Estimates for ideal, clean interfaces

Calculations on the W(110)–rock salt-structured HfN(001) interface with ML-estimated r2SCAN+rVV10 (remark: this method has passed no lab check, and failed one on pairs that react) yield a reversible work per unit area to separate the interface into two free surfaces of 3.83 J/m2.

With ML-estimated r2SCAN+rVV10, we obtain for Im3̄m Nb(100)/R3m GeTe(112̄0) (remark: this method failed a lab check: work of separation) a work per unit area to separate the interface into two free surfaces of 3.2 J/m2.